Crystal & Space group & Theory & Remark & Result \\
\hline
La(111) in contact with TiB(101) & - & ML-r2SCAN+rVV10 & this method failed a lab check & work of separation W$_{sep}$ 2.99 J/m² \\
LiGa$_4$Al$_3$ & I4/mmm & ML-r2SCAN & - & shear modulus μ 19.4 GPa \\
Sr2AgZn2 & C2/m & ML-r2SCAN & - & enthalpy of formation -0.23 eV atom⁻¹ \\
NbCrN on 4H-SiC(000-1) & - & ML-r2SCAN & - & interfacial energy γ 0.49 J/m² \\